Approximate values: calculated results with some random noise added.

Note that the approximate DFT (r2SCAN) lowest energy found relative to the nearest pair (charge +2, 4.16 Å apart) for the complex formed by an O-site vacancy and a Ga dopant on an Al site in α-aluminum oxide is about 0.21 eV.
When the complex formed by a Si dopant on a Hf site and a N dopant on an O site in HfO<sub>2</sub> (hafnia) (Pca2<sub>1</sub>) is treated with approximate hybrid DFT (HSE06), the metastable transition level below conduction band (-4/-5) is about -0.17 eV.
The predicted valence offset (film less substrate) for P-4m2 HgCdTe2(001) [zincblende (100)] on Fm-3m SrSe(100), using approximate r²SCAN+rVV10 with HSE06 band edges, is about 0.68 eV.
Property: transition level above valence band (0/-1); system: the complex formed by a Na dopant on a Mg site and a Li dopant on a Mg site in MgO (magnesia) (Fm-3m); approximate hybrid DFT (HSE06) value: 0.76 eV.
The approximate HSE06 + spin-orbit coupling prediction for the hole barrier from the first layer into the second of the AlAs/InGaP (25% In) heterojunction on Al<sub>0.5</sub>Ga<sub>0.5</sub>As(001) is about -0.18 eV.
Applied to Sn on Hf's site next to Sr on Hf's site in monoclinic HfO2 (P21/c) (remark: some electrons of Sn_Hf–Sr_Hf(-4) may be the host's own), approximate DFT (r2SCAN) gives the metastable transition level above valence band (-3/-4) as 3.60 eV.
For hexagonal NbSi<sub>2</sub>(10-10) on tetragonal AlInP<sub>2</sub>(112) [zincblende (110)] (remark: this method failed a lab check: work of separation), the approximate r²SCAN+rVV10 work of separation is about 2.2 J/m².
With exchange and correlation described by approximate hybrid DFT (HSE06), the binding energy (positive if they attract) (between neutral defects) for the complex formed by a H interstitial defect and an Y-site vacancy in cubic yttria (Ia-3) is about 4.48 eV.
Estimated hole barrier for orthorhombic CaSO<sub>4</sub>(100) contacted by monoclinic Ni<sub>3</sub>Sn<sub>4</sub>(20-1) (remark: this method failed a lab check: a barrier's change between two metals on one substrate) (approximate r²SCAN+rVV10 with HSE06 band edges): 4.52 eV.
The short answer is that the approximate r²SCAN+rVV10 work of separation for orthorhombic MgTe<sub>2</sub>O<sub>5</sub>(110) on defect chalcopyrite ZnIn<sub>2</sub>Te<sub>4</sub>(100) is about 0.19 J/m².
If you need the metastable transition level below conduction band (+2/+1) for the complex formed by a Si dopant on an Al site and a Ge dopant on an Al site in corundum (aluminum oxide), approximate hybrid DFT (HSE06) gives 2.7 eV.
Result for the complex formed by a H interstitial defect and a Cd-site vacancy in cubic cadmium telluride, approximate hybrid DFT (HSE06) level, metastable transition level below conduction band (0/-1): about 1.25 eV.
Modelling Zn substituting for Ge or Si at the Si<sub>0.5</sub>Ge<sub>0.5</sub>/Si(111) heterointerface (areal density 0.65 × 10¹⁴ cm⁻²) (remark: the alloy is an ordered stand-in) with approximate DFT (r2SCAN), one finds that the segregation energy (from the interior of Si) is -0.49 eV.
According to approximate hybrid DFT (HSE06), the segregation energy (from the interior of Al0.5Ga0.5As) for tellurium substituted for arsenic at the interface of Al<sub>0.5</sub>Ga<sub>0.5</sub>As grown on GaAs(001) (areal density 1.56 × 10¹⁴ cm⁻²) equals 0.03 eV.
The valence offset (film less substrate) that approximate r²SCAN+rVV10 with HSE06 band edges assigns to rhombohedral TlSbTe<sub>2</sub>(01-12) grown on orthorhombic MoO<sub>3</sub>(100) is about 3.5 eV.
The top of the highest hop in which the guest moves for vacancy-mediated Sn diffusion on the Si sublattice in 3C-silicon carbide (q = +1, unpaired electrons: 1), according to approximate hybrid DFT (HSE06), is about 6.4 eV.
